# Predictions of a model fitted to DFT

Calculations on a (10-11)-oriented hexagonal MnFe3B2 surface in P6/mmm, No. 191 with ML-DFT-r2SCAN yield a work function of 4.34 eV. With ML-DFT-r2SCAN, we obtain for a (110)-oriented tetragonal Na2Pd9Hg surface in P4/mmm, No. 123 a work function of 4.06 eV. With ML-DFT-r2SCAN, we obtain for a (001)-oriented tetragonal Mg4Rh5In surface in P4/mmm, No. 123 a work function of 4.00 eV. Calculations on a (101)-oriented monoclinic MgPtAl3 surface in P21/m, No. 11 with ML-DFT-r2SCAN yield a work function of 3.93 eV. With ML-r²SCAN+rVV10, we obtain for a (110)-oriented tetragonal Mn4Fe2Ga3 surface in I4/mmm, No. 139 a work function of 4.57 eV. With ML-DFT-r2SCAN, we obtain for a (101)-oriented tetragonal MgSc3S4 surface in I4/mmm, No. 139 a work function of 2.79 eV. With ML-DFT-r2SCAN, we obtain for a (110)-oriented orthorhombic MgRhZn2 surface in Cmcm, No. 63 a work function of 3.72 eV. With ML-DFT-r2SCAN, we obtain for the (210) surface of FeCo2Ge2 in Pnma a work function of 4.65 eV.